Estimates from a network trained on simulations for real and hypothetical materials.

formula  space group  case  functional  remark  result
Mn2FeVO6  R3  -  ML-PBE0  -  estimated band gap Eg 2.68 eV
Ba2SrAl2N4  P3121  -  ML-r2SCAN meta-GGA  -  estimated band gap Eg 1.92 eV
Pna2₁ ZnGeN₂(010) with a P6₃mc AlN(101̄0) overlayer  -  -  ML-r²SCAN+rVV10 with HSE06 band edges  -  valence band lineup (film measured from the substrate) -0.71 eV
Mg₄Te₃O  Pmm2  -  ML-DD-RSH-CAM with spin-orbit coupling  -  estimated band gap Eg 2.51 eV
CaAg2GaAl  Pm  -  ML-r2SCAN meta-GGA  -  estimated band gap Eg 0.00 eV
GeBi₄SiO₇(AcO₃)₂  P1  (0 1 0) face  ML-r2SCAN meta-GGA  -  γ_surf 0.69 J/m^2
GaAs/Sn₀.₀₆₂₅Ge₀.₉₃₇₅ (substrate: Al₀.₃₇₅Ga₀.₆₂₅P(001))  -  -  ML-HSE06 + SOC  this method failed a lab check  conduction band lineup (second layer measured from the first layer) -0.31 eV
Pm3̄m LaZn(100)/F4̄3m LiAlSi(110) interface  -  -  ML-r²SCAN+rVV10  this method failed a lab check  work of separation 1.98 J/m^2
amorphous La₂O₃-WO₃-Nb₂O₅ (38.8 mol% La₂O₃ and 10.4 mol% Nb₂O₅, balance WO₃)  -  -  ML-r²SCAN+rVV10  a learned potential made the glass  Young's modulus 59 GPa
Sr₂AuZn₂  Amm2  (0 0 1) face  ML-r2SCAN meta-GGA  -  work function 2.35 eV
GaOF  Pmn2₁  -  ML-r²SCAN+U  -  modulus of rigidity 66 GPa
Ti₂NiSn₂  C2/m  -  ML-r2SCAN meta-GGA  -  bulk modulus K 115 GPa
HgIn₄As₄Se  R3m  substitutional lanthanum on the mercury site (La_Hg)  ML-r²SCAN+rVV10 with HSE06 band edges  further charges may be stable  E(0/+1) - E_VBM 0.28 eV
YbC6  P63/mmc  -  ML-r2SCAN meta-GGA  without LO-TO splitting  top zone-centre optical mode 1619 cm^-1
Rb2YNpS4  Cmcm  -  ML-r²SCAN+rVV10  -  modulus of rigidity 24.4 GPa
antimony (Sb)  R3̄m  Ir in dilute solid solution  ML-r²SCAN+rVV10  -  solution enthalpy referenced to the pure solute element 0.82 eV
InCrSbO₆  P4₂nm  -  ML-r²SCAN+U and HSE06  -  εs 20.1
Sc3Re on amorphous ZrO2  -  -  ML-r2SCAN meta-GGA  a learned potential made the glass  work of separation W_sep without relaxation 4.42 J/m^2
amorphous As₂₇S₂₇Te₁₇Ga₁₅Ge₁₄  -  -  an ML model of a learned potential  -  density (d) 4.34 g/cc
HgGeAsS  R3m  substitutional yttrium on the mercury site (Y_Hg)  ML-HSE06 hybrid DFT  further charges may be stable  E(0/+1) - E_VBM 0.61 eV
K₂Li₆V₈BC₁₃S₁₆  P1  -  ML-r2SCAN meta-GGA  -  bulk modulus K 56 GPa
In0.0625Al0.9375N/In0.1875Al0.8125N on GaN(10−10)  -  -  ML-HSE06 + SOC  this method failed a lab check  valence band lineup (first layer measured from the second layer) -0.25 eV
Li2GeIrO6  P2/c  -  ML-r2SCAN meta-GGA  without LO-TO splitting  top zone-centre optical mode 783 cm^-1
LiScPdGe  F4̄3m  substitutional magnesium on the lithium site (Mg_Li), at the defect's most favorable μ limit  ML-r²SCAN with HSE06 band edges  further charges may be stable  formation energy with the Fermi level at midgap 0.83 eV
BiSc₃As₂  Immm  neutral vacant arsenic site (Va_As), As-rich chemical potentials  ML-r²SCAN+rVV10  -  ΔEf 3.90 eV
TlCdI3  Cmcm  (011) surface, from the bulk band edges  ML-r²SCAN+rVV10  -  E_vac − E_VBM 6.31 eV
Fm-3m MgO(100) on I41/amd CaCrO4(101)  -  -  ML-r²SCAN+rVV10 with HSE06 band edges  -  valence band lineup (film measured from the substrate) 1.38 eV
In0.75Al0.25As/In0.875Ga0.125P on GaAs(001)  -  -  ML-HSE06 + SOC  this method failed a lab check  conduction band lineup (second layer measured from the first layer) 0.12 eV
Ge/Ge₀.₁₂₅Si₀.₈₇₅ (substrate: Si(001))  -  -  ML-HSE06 + SOC  this method failed a lab check  conduction band lineup (second layer measured from the first layer) -0.36 eV
UO3  Pnma  -  ML-HSE06 hybrid DFT  -  estimated band gap Eg 3.47 eV
W  Im-3m  dilute Sb solute  ML-r2SCAN meta-GGA  -  solution enthalpy referenced to the pure solute element 2.21 eV
amorphous Sb₆₃S₂₄Ga₁₃  -  -  ML-r²SCAN+D3  a learned potential made the glass  per-atom formation energy -0.16 eV per atom